formula & space group & functional & remark & result \\
\hline
RbNaSe2O7 & No. 2 & ML-r2SCAN & - & hole effective mass 16.1 mₑ \\
P-3m1 CaMg2Bi2(10-11) on Immm CsO(010) & - & ML-r2SCAN+rVV10 & this method failed a lab check & ideal work of separation (W_sep) 0.71 J/m2 \\